Machine-learning estimates, not calculations

SiC, interstitial N atoms in charge state +2, 4H
functional: ML-r2SCAN
migration energy: 2.17 eV